Rough figures, taken from calculations and perturbed at random

approximate HSE06 predicts that a nearest-neighbor pair of phosphorus on the silicon site and an arsenic atom occupying a silicon site in silicon has an association energy for As_Si(+1) + P_Si(+1) + 2 e⁻ → As_Si–P_Si(0) of 0.28 eV.

approximate HSE06 gives Be on Ga's site next to interstitial Li in beta-Ga2O3 in C2/m a neutral complex dissociation energy of 4.12 eV.